These calculated values have been blurred a little, so none is exact

approximate r2SCAN predicts that the interstitial Hf atom [+2] in cubic BN has a hopping barrier for long-range diffusion (in all three dimensions) of 3.45 eV. approximate r2SCAN gives the Be_B–V_B complex with charge -4 in BAs (zinc-blende) (remark: The guest and the vacancy have formal charges of one sign, so they may repel, and be kept together only by the definition; In r2SCAN a form with the empty site further from the guest, or the host further rearranged, lies up to 0.3 eV below the lowest compact form; The r2SCAN search in 216 sites also met a path whose top is at only about 3.1 eV) a kinetic barrier to long-range diffusion (in all three dimensions) of 3.09 eV. approximate r2SCAN predicts that interstitial Be in the +2 charge state in SiO2 (α-quartz) has a migration barrier (along [0 0 1]) of 0.49 eV.